glassy Ge37Sb4Te10S49 (at.%) by ML-r2SCAN+D3 (remark: a learned potential made the glass) → estimated electronic band gap ignoring tail states 1.69 eV